Calculated results with some random noise added

Compound & Symmetry & Case & Functional & Remark & Result \\
\hline
In2O3 & Ia-3 & Ca migration by the vacancy mechanism, bixbyite, on In's site, paired with a vacancy of In, charge -4 & approximate r2SCAN & The guest and the vacancy have formal charges of one sign, so they may repel, and be kept together only by the definition & activation energy for migration (in all three dimensions) 2.25 eV \\
GeO2 & P42/mnm & Ta interstitial with charge +5, rutile & approximate r2SCAN & r2SCAN's barrier changed by -0.85 eV from the smaller supercell to the larger, so it may not be converged in the cell's size; In r2SCAN a form with the displaced host atom further from the guest, or the host further rearranged, lies up to 0.8 eV below the lowest compact form & rate-limiting migration barrier (in all three dimensions) 2.15 eV \\
diamond & - & Mg on interstitial sites in charge state +2 & approximate HSE06 & - & migration barrier (in all three dimensions) 2.38 eV \\
ZrO2 & - & Ru interstitial [+1], monoclinic, unpaired electrons: 1 & approximate r2SCAN & - & migration enthalpy (within the (1 0 0) plane) 2.96 eV \\
orthorhombic Si2N2O & - & diffusing Sn interstitials in the 0 charge state & approximate HSE06 & - & rate-limiting migration barrier (along [0 0 1]) 0.89 eV \\
Si & Fd-3m & Co migration by the interstitial mechanism, diamond-cubic, charge +1, unpaired electrons: 2 & approximate r2SCAN & - & long-range migration barrier (in all three dimensions) 0.43 eV \\
rhombohedral LaAlO3 & - & Co_int carrying total charge +1 & approximate r2SCAN & At the highest saddle the closed shell isn't the lowest electronic state; If the spin changes on the way, to 2 unpaired electrons, the barrier in r2SCAN could be as low as 1.99 eV; If the spin changes on the way, to 2 unpaired electrons, the barrier in HSE06 could be as low as 1.74 eV & kinetic barrier to long-range diffusion (along [1 2 -1]) 2.71 eV \\
SiGe & F-43m & He atom at an interstitial site in charge state 0, ordered zinc-blende & approximate r2SCAN & - & energy barrier for diffusion (excluding formation) (in all three dimensions) 0.47 eV \\
fcc Ir & - & vacancy-mediated Sn_Ir (V_Ir partner) & approximate r2SCAN & - & migration barrier (in all three dimensions) 2.87 eV \\
GaP & F-43m & Au migration by the interstitial mechanism, zinc-blende, charge +1 & approximate HSE06 & - & migration energy (in all three dimensions) 0.42 eV \\
rock-salt MgO & - & H_i^+1 & approximate r2SCAN & - & migration barrier (in all three dimensions) 0.67 eV \\
SnO & - & Cl_O–V_O complex carrying total charge +3, tetragonal & approximate HSE06 & The lowest form's or the saddle's largest moves, in the smaller cell and then in HSE06, add up to over 0.8 Å, so HSE06's value is less sure & migration enthalpy (within the (0 0 1) plane) 0.9 eV \\
4H-SiC & - & 0 state of Ar_i & approximate HSE06 & At the highest saddle the closed shell isn't the lowest electronic state & energy barrier for diffusion (excluding formation) (within the (0 0 1) plane) 1.66 eV \\
HfZrO4 & Pc & Mn on interstitial sites carrying total charge +3, ordered ferroelectric, unpaired electrons: 4 & approximate r2SCAN & - & migration barrier (along [1 0 0]) 2.41 eV \\
ZrN & - & Re_Zr-V_Zr pair, rock-salt & approximate r2SCAN & The lowest form has the vacancy as far from the guest as the definition allows, so they may repel, and be kept together only by the definition & hopping barrier for long-range diffusion (in all three dimensions) 3.41 eV \\
fcc Al & - & Ru_Al bound to a nearest-neighbour Al vacancy & approximate r2SCAN & - & hopping barrier for long-range diffusion (in all three dimensions) 1.63 eV \\
GaN & P63mc & O migration by the vacancy mechanism, wurtzite, on N's site, paired with a vacancy of N, charge +2 & approximate HSE06 & The guest and the vacancy have formal charges of one sign, so they may repel, and be kept together only by the definition & hopping barrier for long-range diffusion (within the (0 0 1) plane) 4.21 eV \\
Ni & Fm-3m & interstitial He atoms, fcc & approximate r2SCAN & - & migration barrier (in all three dimensions) 0.02 eV \\
Cu2O & - & interstitial Ar atom in the 0 charge state, cuprite & approximate r2SCAN & - & migration barrier (in all three dimensions) 0.01 eV \\
CdTe & F-43m & Co_int^+2, zinc-blende, unpaired electrons: 3 & approximate r2SCAN & - & hopping barrier for long-range diffusion (in all three dimensions) 1.38 eV \\
zinc-blende ZnS & - & -1 state of Ga on the Zn site paired with a Zn vacancy & approximate r2SCAN & - & migration barrier (in all three dimensions) 1.54 eV \\
AlAs & F-43m & vacancy-mediated Hf diffusion, zinc-blende, on Al's site, paired with a vacancy of Al, charge -2 & approximate r2SCAN & - & migration barrier (in all three dimensions) 1.87 eV \\
LiTaO3 & R3c & Ru migration by the interstitial mechanism, rhombohedral, charge +2 & approximate r2SCAN & - & kinetic barrier to long-range diffusion (in all three dimensions) 2.99 eV \\
WSe2 & P63/mmc & H migration by the interstitial mechanism, bulk 2H, charge +1 & approximate HSE06 & - & migration barrier (within the (0 0 1) plane) 1.15 eV \\
HfO2 & P21/c & F migration by the vacancy mechanism, monoclinic, on O's site, paired with a vacancy of O, charge +1 & approximate HSE06 & - & migration barrier (within the (1 0 0) plane) 3.21 eV \\
BAs & F-43m & Cu migration by the interstitial mechanism, zinc-blende, charge +1 & approximate r2SCAN & - & migration energy (in all three dimensions) 1.72 eV \\
SrTiO3 & - & +3 state of Cl on O moving with a neighbouring V_O, tetragonal & approximate r2SCAN & The guest and the vacancy have formal charges of one sign, so they may repel, and be kept together only by the definition & rate-limiting migration barrier (in all three dimensions) 0.23 eV \\
Cu & - & substitutional Re on the Cu sublattice diffusing with a Cu vacancy, fcc & approximate r2SCAN & The lowest form has the vacancy as far from the guest as the definition allows, so they may repel, and be kept together only by the definition & energy barrier for diffusion (excluding formation) (in all three dimensions) 1.48 eV \\
In0.5Ga0.5As, with In and Ga in alternate (001) planes (the real alloy is mostly random) & - & mobile interstitial S with charge 0 & approximate r2SCAN & - & migration barrier (within the (0 0 1) plane) 0.63 eV \\
cubic BN & - & Ag atom at an interstitial site [0], unpaired electrons: 1 & approximate HSE06 & - & activation energy for migration (in all three dimensions) 3.01 eV \\
Si3N4 & - & 0 state of mobile interstitial Pd, β-phase & approximate r2SCAN & - & kinetic barrier to long-range diffusion (along [0 0 1]) 0.55 eV \\
AlN & P63mc & Cl interstitial [-1], wurtzite & approximate r2SCAN & r2SCAN's barrier changed by +0.32 eV from the smaller supercell to the larger, so it may not be converged in the cell's size & energy barrier for diffusion (excluding formation) (within the (0 0 1) plane) 1.19 eV \\